Surrogate-model predictions

With ML-estimated HSE06, we obtain for the C_i defect and Ti at a site normally held by Al on neighbouring sites in α-Al2O3 a fixed-charge binding energy for Ti_Al(+1) + C_i(+2) → Ti_Al–C_i(+3) of -0.48 eV.
Calculations on Ag occupying one Ga site in the first coordination shell of substitutional Hf on the Ga site in wurtzite GaN with ML-predicted HSE06 (remark: shallow levels aren't counted) yield an energy of the 0/-1 transition above the valence band top of 1.18 eV.
With ML-predicted HSE06, we obtain for the first-neighbour pair formed by an interstitial H atom and the Mo-on-Ti substitution in anatase TiO2 a binding energy of the neutral pair of 0.03 eV.
With ML-predicted HSE06, we obtain for the Be_Si-Li_i pair in α-quartz SiO2 a charge-conserving binding energy for Be_Si(0) + Li_i(+1) → Be_Si–Li_i(+1) of 0.65 eV.
With ML-predicted HSE06, we obtain for the nearest-neighbour pair of the Lu_Hf substitutional defect and a vacancy on the Si sublattice in hafnon (HfSiO4) a binding energy, neutral complex from neutral partners of 0.96 eV.
With surrogate HSE06, we obtain for a single Cl atom replacing C with one F atom in an interstitial position as its nearest neighbour in diamond (remark: shallow levels aren't counted) a +2/+1 thermodynamic level below the CBM of 3.55 eV.
Calculations on diffusing Mg interstitials with charge 0 in SiC (3C) with ML-predicted HSE06 yield a migration barrier of 2.08 eV.
Calculations on Br on interstitial sites in charge state +3 in MoS2 (P63/mmc) (bulk 2H) with surrogate r2SCAN yield a migration barrier of 1.01 eV.
Calculations on substitutional Mg on the In sublattice next to Ta replacing an In atom in bixbyite In2O3 with ML-predicted HSE06 (remark: shallow levels aren't counted) yield a +2/+1 charge-state transition energy above the VBM of 0.15 eV.
Calculations on O on Ga's site next to interstitial Ni in β-Ga2O3 with surrogate HSE06 yield a binding energy (positive if they attract) (O_Ga(+1) + Ni_i(+2) → O_Ga–Ni_i(+3)) of 0.18 eV.
Calculations on the nearest-neighbour configuration of Zn at a site normally held by Ga and one Cd atom in place of a host Ga atom in zinc-blende GaSb with estimated HSE06 yield a binding energy (positive if they attract) (between neutral defects) of -0.06 eV.
Calculations on the Mg_Zr-Zn_Zr pair in monoclinic ZrO2 (P21/c) with ML-predicted HSE06 (remark: shallow levels aren't counted) yield a -2/-4 level, VBM-referenced of 2.07 eV.
With ML-estimated HSE06, we obtain for a nearest-neighbor pair of a Na_i interstitial and a Nb_Hf substitution in monoclinic HfO2 (P21/c) a binding energy evaluated at the host's own trapped hole's level of -0.08 eV.
With surrogate HSE06, we obtain for Mg substituting for Zr next to Si substituting for Zr in HfZrO4 (Pc) (an ordered alloy) (remark: shallow levels aren't counted) a transition level for 0/-2 relative to the VBM of 1.55 eV.
With surrogate HSE06, we obtain for Se on Ge's site next to interstitial C in diamond-cubic Ge (Fd-3m) (remark: shallow levels aren't counted) a thermodynamic charge transition level (+2/+1) from the valence band of 0.1 eV.
With surrogate HSE06, we obtain for the Cl_As-Sn_B pair in zinc-blende BAs (remark: shallow levels aren't counted) a +2/+1 level relative to the VBM of 0.31 eV.
With surrogate HSE06, we obtain for the Ga_B-S_N complex in c-BN (remark: shallow levels aren't counted) a thermodynamic +1/0 level above the valence band of 4.34 eV.
Calculations on substitutional B on the Ge site and substitutional Ga on the Ge site side by side in rutile GeO2 (P42/mnm) with ML-HSE06 yield a binding energy with the Fermi level at mid-gap of -0.27 eV.
With ML-estimated HSE06, we obtain for a single O vacancy immediately neighbouring a single Re atom replacing In in InGaZnO4 (P2/m) (an ordered alloy) (remark: shallow levels aren't counted) a +6/+5 level, VBM-referenced of 0.73 eV.
With ML-estimated r2SCAN, we obtain for F on the Se site paired with a Se vacancy [+1] in ZnSe (zinc-blende) a migration barrier of 2.18 eV.
Calculations on the +2 state of Ru interstitial in InP (zinc-blende) with estimated r2SCAN yield a migration energy of 1.29 eV.
Calculations on a nearest-neighbor pair of Sn on the Ga site and Se in place of one As atom in cubic GaAs with estimated HSE06 (remark: shallow levels aren't counted) yield a transition level above valence band (+2/0) of 1.03 eV.
Calculations on Au substituting for Si paired with substitutional Pt on the Si sublattice in silicon with estimated HSE06 (remark: shallow levels aren't counted) yield a 0/-1 thermodynamic level (from VBM) of 0.57 eV.
With ML-HSE06, we obtain for substitutional P on the O site and the Ca-on-Ti substitution on neighbouring sites in tetragonal SrTiO3 (I4/mcm) a complex binding energy for total charge -1 of 0.27 eV.
With ML-HSE06, we obtain for a Be_Al substitution paired with an extra, interstitial nitrogen atom in wurtzite AlN (remark: shallow levels aren't counted) a ε(-1/-2) measured down from the conduction band edge of 1.99 eV.
Calculations on interstitial Pt in charge state 0 in MgO (rock-salt) with ML-r2SCAN yield a migration barrier of 0.86 eV.
Calculations on Ba substituting for Si next to Zn replacing a Si atom in β-Si3N4 with surrogate HSE06 yield a binding energy (positive if they attract) (Ba_Si(-2) + Zn_Si(-2) → Ba_Si–Zn_Si(-4)) of -1.69 eV.
With estimated HSE06, we obtain for substitutional Cd on the La site in the first coordination shell of substitutional C on the O site in hexagonal La2O3 (remark: shallow levels aren't counted) a E_C − ε(+5/+3) of 2.85 eV.
Calculations on Pt(i) with charge +1 in CdTe (F-43m) (zinc-blende) with ML-HSE06 yield a migration barrier of 0.5 eV.
With ML-predicted r2SCAN, we obtain for Si_int carrying total charge +4 in InGaAs2 (P-4m2) (ordered zinc-blende) a long-range migration barrier of 1.4 eV.
With ML-estimated r2SCAN, we obtain for interstitial H atoms carrying total charge -1 in ZnTe (F-43m) (zinc-blende) a kinetic barrier to long-range diffusion of 0.85 eV.
Calculations on N on O's site next to Si on La's site in rhombohedral LaAlO3 with ML-HSE06 yield a binding energy for E_F pinned at mid-gap of 0.81 eV.